Estimates from a network trained on simulations for materials that may not exist.

monoclinic Ba3Si2As4 in C2/c, Ge dopant on an As site
functional: ML-r2SCAN+rVV10 with HSE06 band edges
remark: further charges may be stable
trap depth Ec − Et (+1/0): 1.11 eV

tetragonal SrMgAsF in P4/nmm, Sr on the Mg site
functional: ML-r2SCAN with HSE06 band edges
remark: further charges may be stable
trap depth Ec − Et (+1/0): 2.23 eV

monoclinic Ca2SnO2Se2 in C2/m, Al dopant on a Sn site
functional: ML-HSE06
remark: further charges may be stable
trap depth Ec − Et (+1/0): 2.28 eV

monoclinic Y2Se3 (yttrium(III) selenide) in C2/m, N dopant on a Se site
functional: ML-r2SCAN with HSE06 band edges
remark: further charges may be stable
trap depth Ec − Et (+1/0): 1.76 eV

cubic indium nitride, Sn dopant on an In site
functional: ML-HSE06
remark: further charges may be stable
trap depth Ec − Et (+1/0): 0.01 eV

tetragonal CdZnGe2P4 in I-4, In dopant on a Cd site
functional: ML-DD-RSH-CAM
remark: further charges may be stable
trap depth Ec − Et (+1/0): 0.00 eV

cubic IrPS in P2_13, Sb dopant on a S site
functional: ML-DD-RSH-CAM
remark: further charges may be stable
trap depth Ec − Et (+1/0): 2.36 eV

tetragonal InYN2 in I-42d, Se dopant on a N site
functional: ML-r2SCAN with HSE06 band edges
remark: further charges may be stable
trap depth Ec − Et (+1/0): 0.06 eV

triclinic C12H10Dy2O16 in P-1, F dopant on an O site
functional: ML-HSE06
remark: further charges may be stable; 4f levels left out
trap depth Ec − Et (+1/0): 1.98 eV

cubic TmPtSb in F-43m, W dopant on a Sb site
functional: ML-HSE06
remark: further charges may be stable; 4f levels left out
trap depth Ec − Et (+1/0): 0.47 eV

monoclinic MgC2O2 in C2/m, S dopant on an O site
functional: ML-r2SCAN with HSE06 band edges
remark: further charges may be stable
trap depth Ec − Et (+1/0): 3.69 eV

monoclinic Cu2HgSiTe3S in Cm, Mg dopant on a Cu site
functional: ML-r2SCAN+rVV10 with HSE06 band edges
remark: further charges may be stable
trap depth Ec − Et (+1/0): 0.02 eV

triclinic ScPSe3Te in P-1, Eu dopant on a Sc site
functional: ML-HSE06
remark: further charges may be stable
trap depth Ec − Et (+1/0): 1.32 eV

triclinic ordered Hf0.875Ti0.125O2 in P1, Nb dopant on a Hf site
functional: ML-r2SCAN with HSE06 band edges
remark: further charges may be stable
trap depth Ec − Et (+1/0): 1.15 eV

gamma-manganese tetraphosphide, S dopant on a P site
functional: ML-r2SCAN with HSE06 band edges
remark: further charges may be stable
trap depth Ec − Et (+1/0): 0.62 eV

trigonal SiOS in P312, F dopant on a S site
functional: ML-HSE06
remark: further charges may be stable
trap depth Ec − Et (+1/0): 2.62 eV

Cu2HgGeS4 in Pmn21, Mg on Cu's site
functional: ML-HSE06
remark: further charges may be stable
trap depth Ec − Et (+1/0): 0.00 eV

orthorhombic ordered Rb0.8K0.2At in Immm, Ba dopant on a Rb site
functional: ML-DD-RSH-CAM
remark: further charges may be stable
trap depth Ec − Et (+1/0): 0.54 eV

monoclinic TaOI2 in C2/m, Cl dopant on an O site
functional: ML-HSE06
remark: further charges may be stable
trap depth Ec − Et (+1/0): 0.17 eV

K2SiS3 in P-1, Si vacancy
functional: ML-r2SCAN+rVV10 with HSE06 band edges
remark: further charges may be stable
trap depth Ec − Et (+1/0): 3.37 eV

orthorhombic SnSe (tin selenide) in Pnma, N dopant on a Se site
functional: ML-r2SCAN+rVV10 with HSE06 band edges
remark: further charges may be stable
trap depth Ec − Et (+1/0): 1.02 eV

cubic AgAl5S8 in F-43m, S interstitial
functional: ML-HSE06
remark: further charges may be stable
trap depth Ec − Et (+1/0): 1.92 eV

tetragonal SrBe2N2 in I4/mcm, Tm dopant on a Sr site
functional: ML-r2SCAN with HSE06 band edges
remark: further charges may be stable; 4f levels left out
trap depth Ec − Et (+1/0): 0.07 eV

triclinic LaGdMoO6 in P1, Mo interstitial
functional: ML-HSE06
remark: further charges may be stable
trap depth Ec − Et (+1/0): 0.83 eV

rhombohedral LiSr4CeCd4P7 in R3m, vacancy on the P sublattice
functional: ML-DD-RSH-CAM
remark: further charges may be stable
trap depth Ec − Et (+1/0): 0.44 eV

orthorhombic MgGaF5 in C222_1, vacancy on the Mg sublattice
functional: ML-r2SCAN with HSE06 band edges
remark: further charges may be stable
trap depth Ec − Et (+1/0): 7.08 eV

tetragonal Sr2MgMoO6 (strontium magnesium molybdate) in I4/m, Al dopant on a Mg site
functional: ML-r2SCAN with HSE06 band edges
remark: further charges may be stable
trap depth Ec − Et (+1/0): 0.34 eV

tetragonal KHF2 (potassium bifluoride) in I4/mcm, Cu interstitial defect
functional: ML-HSE06
remark: further charges may be stable
trap depth Ec − Et (+1/0): 2.30 eV

tetragonal Mg2Zn3SeS4 in I-4m2, Br dopant on a Se site
functional: ML-r2SCAN with HSE06 band edges
remark: further charges may be stable
trap depth Ec − Et (+1/0): 0.10 eV

KY3F10 in Fm-3m, Pr on Y's site
functional: ML-r2SCAN with HSE06 band edges
remark: further charges may be stable; 4f levels left out
trap depth Ec − Et (+1/0): 7.02 eV

Si in Fd-3m, B on Si's site
functional: ML-HSE06
remark: further charges may be stable
trap depth Ec − Et (+1/0): 1.24 eV

pyrochlore thulium titanate, Eu dopant on a Tm site
functional: ML-HSE06
remark: further charges may be stable; 4f levels left out
trap depth Ec − Et (+1/0): 3.52 eV